ML-r2SCAN meta-GGA predicts that Cr2VGe [P2_13, #198] has an estimated E_g of 0.0 eV.

ML-r2SCAN meta-GGA predicts that PdInMg6 [P4/mmm, #123] has a G-modulus of 27 GPa.

ML-r2SCAN meta-GGA gives crystalline W3Ta on amorphous ZrO2 (remark: a learned potential made the glass; this method failed a lab check) a WF_eff of 3.9 eV.

ML-HSE06 hybrid DFT gives Ge8H16N2O6Zn [P2_1/c, #14] an estimated E_g of 4.4 eV.